Nb(110)/Mo₂C(101) by ML-r2SCAN+rVV10 (remark: this method failed a lab check) → work of separation 4.69 J/m²
tetragonal CuGaInO₄ in P4₁2₁2 by ML-r2SCAN and HSE06 → static permittivity 10.6
amorphous Ba50Pd44Sc6 oxynitride with 49% N by ML-r²SCAN (remark: a learned potential made the glass) → static dielectric constant 15.6
tetragonal NbAlO₄ in I4₁md by ML-r²SCAN → static permittivity 54.4